Estimated by a model fitted to DFT

At the estimated r2SCAN+rVV10 level, AgMg (110) on fluorite-type CeO2 (111) (remark: this method failed a lab check: a work of adhesion's change between two substrates) shows a work of separation of 1.54 J/m^2.
At the estimated r2SCAN+rVV10 level, rhombohedral LaCuO3 (01-12) on top of cubic ScPt (110) shows a work of separation of 5.78 J/m^2.
At the estimated r2SCAN+rVV10 level, CsCl-type YbIn (100) on top of sulvanite-type Cu3TaTe4 (100) (remark: this method failed a lab check: work of separation) shows a work of separation of 1.46 J/m^2.
According to estimated r2SCAN+rVV10, CsCl-type SmRh (110) on top of tetragonal Ta2Ni (211) has a work of separation of 3.74 J/m^2.
At the estimated r2SCAN+rVV10 level, 4H SiC (0001)B on top of orthorhombic AlGaN2 (010) [wurtzite (10-10)] shows a work of separation of 3.24 J/m^2.
According to estimated r2SCAN+rVV10, Tl (0001) on rutile-type SnO2 (100) (remark: this method failed a lab check: a work of adhesion's change between two substrates) has a work of separation of 0.81 J/m^2.
According to estimated r2SCAN+rVV10, trigonal Sc2C (01-11) on top of trigonal SiTe2 (0001) has a work of separation of 1.8 J/m^2.
At the estimated r2SCAN+rVV10 level, cubic NbC (100) on top of C40 NbGe2 (0001) shows a work of separation of 2 J/m^2.